Rough figures, taken from calculations and perturbed at random

Task: estimate the approximate DFT-HSE06 result for a calcium–titanium defect pair (Ca<sub>Hf</sub>–Ti<sub>Hf</sub>) in baddeleyite-type HfO<sub>2</sub> (remark: the host may rearrange around Ca_Hf–Ti_Hf(0)).
Answer: E(2−/0) - E<sub>VBM</sub> 1.17 eV

Q: What does approximate DFT-HSE06 give for a vacancy–lithium defect pair (V<sub>Si</sub>–Li<sub>i</sub>) in low quartz (SiO<sub>2</sub>) (remark: the host may rearrange around v_Si–Li_i(0); the host may rearrange around v_Si–Li_i(-1))?
A: The E(−/0) - E<sub>VBM</sub> is 2.76 eV.

Q: What does approximate DFT-HSE06 give for a fluorine–magnesium defect pair (F<sub>O</sub>–Mg<sub>Al</sub>) in theta-Al<sub>2</sub>O<sub>3</sub>?
A: The E(2−/0) - E<sub>VBM</sub> is 5.93 eV.